Output of a DFT surrogate for possibly hypothetical materials.

1. AuC$_{12}$F$_{23}$ [#1]: ML-r2SCAN effective mass of a hole (m*$_h$) 13.0 m₀
2. TaPd4Al3 [P4/mmm]: ML-r2SCAN predicted electronic band gap 0.00 eV
3. K(110)/Nb$_2$O$_5$(110) (B-type pentoxide type): ML-r2SCAN+rVV10 (remark: this method failed a lab check) ideal work of separation 1.17 J/m2
4. La(ClO4)3 [P63/m]: ML-r2SCAN low-frequency dielectric constant 6.8
5. Pt$_5$Se$_4$(001)/ScGe$_2$(010) interface, lattice match 2: ML-r2SCAN+rVV10 (remark: this method failed a lab check) ideal work of separation 2.01 J/m2
6. amorphous Sn0.8B0.2O1.38N0.35 on monolayer MoSe2: ML-r2SCAN with hybrid band edges (remark: a learned potential made the glass; this method failed a lab check) conduction band discontinuity (Sn$_{0.8}$B$_{0.2}$O$_{1.38}$N$_{0.35}$ relative to MoSe$_2$) -0.34 eV
7. Y(0001)/MoO$_2$(100) (tugarinovite type): ML-r2SCAN+rVV10 (remark: this method failed a lab check) ideal work of separation 3.40 J/m2
8. In$_4$Ni$_8$Ca$_3$ [#186], (0001) face: ML-r2SCAN work function Φ 3.05 eV
9. Cs4U3Mo3O20 [P1]: ML-r2SCAN effective mass of a hole (m*$_h$) 13.0 m₀
10. Cs2Mg2(WO4)3 [P213]: ML-HSE06 low-frequency dielectric constant 6.9
11. CaSe$_3$ [#113], Fe$_{Ca}$ defect: ML-HSE06 (remark: further charges may be stable) acceptor ionization energy (0/−) 1.61 eV
12. SmHfZr$_4$GeTaO$_{16}$ [#17], temperature: 300: ML-r2SCAN mean κ$_{lat}$ at 300 K with no phonon–isotope scattering (r2SCAN phonon BTE) 1.60 W/mK
13. SrGeN$_2$ [#15]: ML-r2SCAN ΔE$_f$ -0.67 eV/atom
14. Fe$_3$TaCa$_2$Cs$_2$O$_{10}$ [#11]: ML-r2SCAN+U predicted electronic band gap 2.53 eV
15. amorphous Si75B25 oxynitride with 12% N: ML-r2SCAN+rVV10 (remark: a learned potential made the glass) energy of formation from the elements -2.60 eV/atom
16. InTi$_3$ [#221], (110) face: ML-r2SCAN+rVV10 specific surface energy 2.14 J/m2